However they are worded, all statements below give machine-learned estimates of the named method's results, not calculations or measurements. Some random noise has been added.

Going by estimated r²SCAN+rVV10, the relaxed interfacial work of separation for Ni(111) on Pt-terminated delafossite-type PtCoO2(0001) with C at a dose of 4.2e14 cm^-2 where the two meet (remark: this method has passed no lab check, and failed one on pairs that react) should be 5.16 J m-2.
Our estimated r2SCAN meta-GGA estimate of the dopant segregation energy (positive if the dopant prefers the semiconductor interior to every interface site) for a single Pt interstitial at the interface of Si(110) with an overlayer of Mo (remark: an idealized interface) is -2.35 eV.
For the binding energy (positive if they attract) (between neutral defects) of iron in an interstitial position complexed with manganese in an interstitial position in InGaZnO₄ (P2/m, compositionally ordered alloy), estimated HSE06 hybrid DFT yields 1.3 eV.
For the Ni(001)/ZrO2(101) (tetragonal zirconia type) junction incorporating 5.5 B atoms per square nanometre (remark: not checked against measurements), we find the estimated r2SCAN meta-GGA work of separation (relaxed, with the impurity staying on whichever surface gives the lower energy) to be 1.3 J m-2.
Result for the Ag(111)/W-terminated tungsten carbide-type WC(0001) interface after the addition of C at a coverage of 0.86 ML (remark: not checked against measurements), estimated r2SCAN meta-GGA level, relaxed separation work: about 1.58 J m-2.
When a vacancy of Zn next to Cd on Zn's site in zinc-blende ZnS (F-43m) is treated with estimated HSE06 hybrid DFT, the complex binding energy for neutral pair from neutral constituents (isolated defects minus complex) is about 0.5 eV.
